Crystal & Theory & Remark & n-type barrier height [eV] \\
\hline
film of titanium phosphide on silicon(111), with Ba segregation & ML-r²SCAN with HSE06 band edges & this method failed a lab check & 0.32 \\
ZrOs2 on InAs(110) & ML-r²SCAN with HSE06 band edges & this method failed a lab check & -0.53 \\
film of niobium-tin on β-Ga2O3(-201) & ML-r²SCAN with HSE06 band edges & this method failed a lab check & -0.01 \\
AuAl2 on SiGe(110) & ML-r²SCAN with HSE06 band edges & this method failed a lab check & 0.83 \\